Predictions of a model fitted to DFT for known or invented materials (not simulated directly)

Calculations on Sr3N2O8 (C2/c) with ML-r²SCAN yield a direction-averaged phonon thermal conductivity of the isotopically pure crystal at room temperature from the Boltzmann transport equation with r2SCAN of 1.39 W/m·K. With ML-r²SCAN, we obtain for Pt₇Re₂₄Fe₇Zr₅Ac₇ (P4/mmm, No. 123) an incompressibility of 177 GPa. Calculations on amorphous Co78Ge14Ti8 with ML-r²SCAN (remark: a learned potential made the glass) yield a mass density (ρ) of 8.43 g/cm^3. Calculations on the a-Sm₂Ca₂O₅/4H-SiC heterojunction with ML-r2SCAN with hybrid band edges (remark: a learned potential made the glass; this method failed a lab check; 4f levels left out) yield a conduction band lineup (Sm₂Ca₂O₅ measured from 4H-SiC) of -0.49 eV. With ML-r²SCAN, we obtain for Ca3LaHf2As6 (C2/m) an enthalpy of formation of -1.38 eV/atom. With ML-r²SCAN, we obtain for the (011̄3) SrMg₂H₈Ru surface (P3̄m1, No. 164) a γ_surf of 0.54 J/m². With ML-r²SCAN, we obtain for IrSc₂Np₂Cs₂N₆O₂₇ (C2/c, No. 15) a modulus of rigidity (G) of 12.6 GPa. With ML-r2SCAN+rVV10, we obtain for α-In₂Se₃ monolayer (tetrahedral In down) supported on CoSi₂(111) an unrelaxed work of separation W_sep of 0.31 J/m². Calculations on Al₈Pt₅ (I4̄3m, No. 217) with ML-r²SCAN yield a Drude plasma energy ħΩ_p of 3.65 eV. Calculations on a (212) slab of Mg₃BN₃ (magnesium boron nitride) (P4/mmm, No. 123) with ML-r²SCAN yield a ΔE_H* (r2SCAN) of -0.21 eV. Calculations on a Pt(001)/ε-TaN-type TaN(112̄0) stack with ML-r2SCAN+rVV10 (remark: this method failed a lab check) yield a reversible work per unit area to separate the interface into two free surfaces of 2.90 J/m². Calculations on Mo₂GdCsO₈ (P2₁, No. 4) with ML-r²SCAN yield an electron band mass of 6.0 m₀. With ML-r²SCAN, we obtain for the (010) ZnMg₂F₆ surface (Pnnm, No. 58) (from the bulk band edges) an ionization potential of 9.15 eV. With ML-r2SCAN+rVV10, we obtain for amorphous Si50La26Y14Hf10 oxynitride with 21% N (remark: a learned potential made the glass) an energy of formation ΔE_f of -2.99 eV/atom. Calculations on the (100) Ca₃Si₂As₄ surface (P2₁/c, No. 14) (from the bulk band edges) with ML-r2SCAN+rVV10 yield an ionization potential of 3.93 eV. Calculations on MgAg₂GeSe₃S (Cm, No. 8) with ML-r²SCAN yield a static relative permittivity of 9.7.